Estimates, from a fitted model

# ML-estimated Debye temperature θ_D [K]; ML-estimated volume modulus [GPa]; ML-estimated total thermal conductivity [W/(cm K)]
Sr₅Ga₂Bi₆, 162 36.8 0.0072
NiAs12Ru4, 388 142 0.060
BaPd₂Sb₂, 221 66 0.254
Pt₅PbGe, 215 188 0.071
silver cadmium iodide, 91.0 12.9 0.00328
Zn₄Ag₇As₆ (Im-3m, No. 229), 199 72 0.074
PrRh₂As₂, 302 125 0.133
Ba₄Rh₃O₁₀, 305 107 0.0154
LuFeB₂, 505 181 0.083
Cr₀.₄Pt₅.₆As, 213 234 0.084
Rb₃NiI₅, 106 10.8 0.0059
Ir₀.₂₂₇₅Rh₀.₆₈₂₅Se₂, 249 115 0.0322
Ca₆Cr₄GeO₁₄, 533 138 0.0236
TbPbI₃Br₂, 112 15.2 0.00416
VTe₄, 156 36.5 0.0331
Mn₀.₉Pt₀.₁Si, 579 167 0.0471
Zr₄Mn₂O, 307 137 0.0352
LuNi₂Pt₂N, 275 206 0.169
Li₂Pd₃Nb, 268 124 0.365
Nb₀.₉₃Hf₀.₀₇ (Im-3m, No. 229), 256 168 0.286
Yb₀.₀₆Lu₀.₉₄SnPd, 248 105 0.147
CeKSO₅, 360 54 0.0221
TmS2, 303 92 0.0256
TiTm₃S₆ (P6₃22, No. 182), 304 75 0.0128